Estimates, from a fitted model

For each compound: ML-estimated ion-clamped dielectric constant; ML-estimated heat of formation [eV atom⁻¹]
BaHoGaO4: 3.70, -3.17
SeI2: 8.6, 0.04
Ag2ZnSiS1.5Se2.5: 6.1, -0.54
CaAgIBr2: 3.86, -1.51
Fe2HfS4: 9.3, -1.01
Ba2CdB2O6: 3.30, -2.77
Fe2Si3S3O14: 2.74, -2.01
Al0.12Ga0.38In0.5P0.3Sb0.7: 12.6, -0.25